CdRh2O4 (space group Fd-3m), at a temperature of 300 K
functional: ML-r2SCAN meta-GGA
lattice thermal conductivity κl in the absence of isotopic disorder: 27 W/m-K